formula & functional & remark & formation energy relative to the pure elements [eV per atom] \\
\hline
glassy Si$_{0.63}$Y$_{0.2}$P$_{0.17}$O$_{1.98}$ & ML-r2SCAN+rVV10 & a learned potential made the glass & -3.0 \\
amorphous Ge53S37Te10 & ML-r2SCAN+rVV10 & a learned potential made the glass & -0.1 \\
amorphous Al52Si32Ca16 oxide & ML-r2SCAN+rVV10 & a learned potential made the glass & -3.2 \\
amorphous Ge14Si15Se71 & ML-r2SCAN+rVV10 & a learned potential made the glass & -0.3 \\